To the reader: each result here is what a machine-learned model estimates the named functional would give, not a calculation or measurement. Some random noise has been added.

Method: ML-predicted HSE06; property: pairwise binding energy; structure: substitutional Cu on the Si site directly beside Sb substituting for Si in SiGe (remark: all defects neutral); value: 1.5 eV.
According to ML-predicted HSE06, the neutral binding energy (referenced to the two isolated neutral defects, positive if pairing is favoured) for interstitial Fe immediately neighbouring a single Mn atom replacing Cd in zinc-blende CdTe equals 2.1 eV.
With ML-predicted r2SCAN+rVV10, the relaxed interfacial work of separation for the Au(111)/rock salt-type NbN(001) interface after the addition of an amount of S equivalent to 0.56 ML (remark: this method has passed no lab check, and failed one on pairs that react) is 0.7 J/m2.
The pairing energy (isolated neutral defects minus neutral pair, positive if bound) that ML-predicted HSE06 assigns to a defect pair in tetragonal SrTiO3 with the W_i defect next to interstitial Na is 0.68 eV.
This section concerns one Ta atom in place of a host Ge atom in the first coordination shell of the Be-on-Si substitution in SiGe, ordered as zinc blende (the real alloy is random) (remark: all defects neutral), whose binding energy in ML-predicted HSE06 is 1.64 eV.
Question: For one Ru atom in an interstitial position trapped by a vacancy whose nearest neighbours include three Sb in silicon, what is the interstitial detachment energy (cost of moving the added interstitial far from the cluster, all species neutral) in ML-predicted HSE06? Answer: 1.9 eV.
We report the ML-predicted HSE06 defect-defect binding energy for a complex of one Co atom in place of a host B atom and interstitial Al at nearest-neighbour separation in BAs (F-43m) (remark: all defects neutral) as about 2.22 eV.
For a system consisting of the Ru(0001)/spinel-type MgGa2O4(001) interface after the addition of H at a dose of 4.3e14 cm^-2 (remark: this method failed a lab check: a work of adhesion's change between two substrates), the ML-predicted r2SCAN+rVV10 interfacial work of separation is 0.79 J/m².
Density functional theory with ML-predicted HSE06 puts the binding energy (neutral pair relative to its separate neutral parts, positive if bound) for one P atom in place of a host C atom as a nearest neighbour of one Ru atom in an interstitial position in 3C-SiC at about 0.9 eV.
Going by ML-predicted r2SCAN, the relaxed work of adhesion for RuAl(110)/Hf-ended orthorhombic perovskite-type SrHfO3(101) with S at 8.3 atoms per nm² between film and substrate (remark: not checked against measurements) should be 0.3 J/m².
Turning to a complex of Ta on the Ge sublattice and P on the Ge sublattice at nearest-neighbour separation in SiGe, ordered as zinc blende (the real alloy is random) (remark: all defects neutral), the ML-predicted HSE06 binding energy amounts to 0.7 eV.
For the work of separation (relaxed separated slabs minus the joined interface, per unit area, with the impurity on its preferred side) of a layer of Ir(001) on a substrate of RuO2(110) (rutile structure) with 11.5 atoms of Mn per square nanometre sandwiched between them (remark: not checked against measurements), ML-predicted r2SCAN yields about 3.7 J/m².
Applied to P at a site normally held by O next to La at a site normally held by Sc in bixbyite Sc2O3, ML-predicted HSE06 gives the binding energy (separated minus paired, all defects neutral) as 0.3 eV.
ML-predicted r2SCAN+rVV10 | the Ti(0001)/fluorite-type CaF2(111) interface after the addition of 6.7e14 atoms/cm² of C (remark: this method failed a lab check: a work of adhesion's change between two substrates) | film-substrate work of separation (including relaxation, with the impurity remaining on the surface where it is more stable) | 0.81 J/m²
System: Al(001) in contact with TiO2(110) (rutile structure) across an interface containing H at a dose of 1.1e15 cm^-2 (remark: this method failed a lab check: a work of adhesion's change between two substrates); functional: ML-predicted r2SCAN+rVV10; work of separation (relaxed, with the impurity staying on whichever surface gives the lower energy): about 1.2 J/m2.
Entry for the interface between Al(001) and C49-type TiSi2(001) containing C at 3.2 atoms per nm² (remark: this method has passed no lab check, and failed one on pairs that react): ML-predicted r2SCAN+rVV10 relaxed work of separation (cost per unit area of detaching the film, with the impurity on the more favourable face) = 2.0 J/m².
